Learned estimates of DFT results for known or invented materials (not first-principles results).

IrRh (Pmma), (100) surface
functional: ML-RPBE
RPBE-calculated nitrogen adsorption energy ΔE_N*: -0.27 eV

TiTaGe (P-62m, No. 189), (21-31) surface plane
functional: ML-r²SCAN
r2SCAN-calculated nitrogen adsorption energy ΔE_N: -3.02 eV

Hf3FeGe3 (C2/m, No. 12), (20-1) surface plane
functional: ML-r²SCAN
r2SCAN-calculated adsorption energy E_ads for H2O: -1.07 eV

LiCdGe (P-6m2), (10-11) surface
functional: an ML model of the study of adsorption in HSE06+D4 (starting from r2SCAN's structures)
CO adsorption energy (HSE06+D4): -0.51 eV